{"compound": "Au₂Pt₃Mg", "space_group": "C2/m", "method": "ML-r2SCAN meta-GGA", "worst-axis ρ0λ [×10⁻¹⁶ Ω m²]": 15.8}
{"compound": "Hf₄MoCo₅", "space_group": "P4/mmm", "method": "ML-r2SCAN meta-GGA", "worst-axis ρ0λ [×10⁻¹⁶ Ω m²]": 32.2}
{"compound": "Sr2Pt3AuAl4", "space_group": "P-4m2", "method": "ML-r2SCAN meta-GGA", "worst-axis ρ0λ [×10⁻¹⁶ Ω m²]": 29.1}
{"compound": "Hf₄Ir", "space_group": "C2/m", "method": "ML-r2SCAN meta-GGA", "worst-axis ρ0λ [×10⁻¹⁶ Ω m²]": 21.5}
{"compound": "Ba2CoZn3In4", "space_group": "P-4m2", "method": "ML-r2SCAN meta-GGA", "worst-axis ρ0λ [×10⁻¹⁶ Ω m²]": 61}
{"compound": "Ca₂Ir₂Zn₃Sn", "space_group": "Cm", "method": "ML-r2SCAN meta-GGA", "worst-axis ρ0λ [×10⁻¹⁶ Ω m²]": 40.3}
{"compound": "Ag₄Au₅Sn", "space_group": "P4/mmm", "method": "ML-r2SCAN meta-GGA", "worst-axis ρ0λ [×10⁻¹⁶ Ω m²]": 14.8}
{"compound": "ScZrIr₂Ga₄", "space_group": "Amm2", "method": "ML-r2SCAN meta-GGA", "worst-axis ρ0λ [×10⁻¹⁶ Ω m²]": 18.2}
{"compound": "Ca₃Mg₉Ag₂", "space_group": "Immm", "method": "ML-r2SCAN meta-GGA", "worst-axis ρ0λ [×10⁻¹⁶ Ω m²]": 17.0}
{"compound": "TiVMnFe", "space_group": "P4mm", "method": "ML-r2SCAN meta-GGA", "worst-axis ρ0λ [×10⁻¹⁶ Ω m²]": 13.1}
{"compound": "CaMg₃SiNi₃Ge₃", "space_group": "P6̄m2", "method": "ML-r2SCAN meta-GGA", "worst-axis ρ0λ [×10⁻¹⁶ Ω m²]": 53}
{"compound": "SrAg2P2", "space_group": "I4/mmm", "method": "ML-r2SCAN meta-GGA", "worst-axis ρ0λ [×10⁻¹⁶ Ω m²]": 39.3}
{"compound": "Zr₆MnGe₂", "space_group": "P6̄2m", "method": "ML-r2SCAN meta-GGA", "worst-axis ρ0λ [×10⁻¹⁶ Ω m²]": 33.4}
{"compound": "CaMgCu₂Zn", "space_group": "I4̄m2", "method": "ML-r2SCAN meta-GGA", "worst-axis ρ0λ [×10⁻¹⁶ Ω m²]": 11.9}
{"compound": "shandite-type Pd₃Pb₂Se₂", "method": "ML-r2SCAN meta-GGA", "worst-axis ρ0λ [×10⁻¹⁶ Ω m²]": 44.8}
{"compound": "Ir₃Pt", "space_group": "P6̄m2", "method": "ML-r2SCAN meta-GGA", "worst-axis ρ0λ [×10⁻¹⁶ Ω m²]": 7.2}
{"compound": "NbRh3Zn2", "space_group": "P4/mmm", "method": "ML-r2SCAN meta-GGA", "worst-axis ρ0λ [×10⁻¹⁶ Ω m²]": 24.0}
{"compound": "PrCuGa₂", "space_group": "Cmmm", "method": "ML-r2SCAN meta-GGA", "worst-axis ρ0λ [×10⁻¹⁶ Ω m²]": 21.4}
{"compound": "Y₃Ga₄In", "space_group": "P4/mmm", "method": "ML-r2SCAN meta-GGA", "worst-axis ρ0λ [×10⁻¹⁶ Ω m²]": 22.1}
{"compound": "HfNiZn₃", "space_group": "P2₁/m", "method": "ML-r2SCAN meta-GGA", "worst-axis ρ0λ [×10⁻¹⁶ Ω m²]": 22.1}
{"compound": "La₃Cu₄Ge₄", "space_group": "Immm", "method": "ML-r2SCAN meta-GGA", "worst-axis ρ0λ [×10⁻¹⁶ Ω m²]": 47.8}
{"compound": "Y₁₂Ga₁₀Co₄NiAg₃", "space_group": "P4/mmm", "method": "ML-r2SCAN meta-GGA", "worst-axis ρ0λ [×10⁻¹⁶ Ω m²]": 67}
{"compound": "Ti₁₂In₃Hf", "space_group": "R3", "method": "ML-r2SCAN meta-GGA", "worst-axis ρ0λ [×10⁻¹⁶ Ω m²]": 32.8}
{"compound": "Zr₇Sc₁₄Al₃Ru₂₁Pt₂", "space_group": "I4/mmm", "method": "ML-r2SCAN meta-GGA", "worst-axis ρ0λ [×10⁻¹⁶ Ω m²]": 22.6}